Predictions of a model fitted to DFT (not calculations).

Calculations on LaGaInRuO6 (P-1) with ML-r²SCAN+U yield a magnetisation μ_0M of 0.011 T. Calculations on orthorhombic Lu2Rh (Pnma) with ML-DFT-r2SCAN yield an elastic stiffness constant C44 of 27.8 GPa. Calculations on tetragonal Rb2SrNp2O7 (I4/mmm) with ML-DFT-r2SCAN yield a F_vib including zero-point energy at 50 K of 45.2 meV atom⁻¹. Calculations on NdTi6VB2O13 (Pbam) with ML-r²SCAN+U (remark: 4f moments left out) yield a volume dependence of the magnetic moment, ∂ln m/∂ln V of 0.46.